Formula; Space group; Functional; Estimated least direct gap with spin-orbit coupling [eV]
IrSbS4; C2/m; ML-r2SCAN+rVV10; 1.41
monoclinic Rb4Zr3S16; C2/c; ML-r2SCAN+rVV10; 2.03
monoclinic C11H8Br3HgN3O; C2/m; ML-HSE; 3.11
monoclinic Ca2AcTaO6; C2/m; ML-r²SCAN; 4.15
monoclinic Ag2Al2Te3O; C2; ML-HSE; 1.81
RbNaZrTe3; C2/c; ML-r2SCAN+rVV10; 0.92
monoclinic K2Na2CeO4; C2/m; ML-HSE; 3.86
monoclinic Y2ZnPtO6; P21/c; ML-r²SCAN; 2.27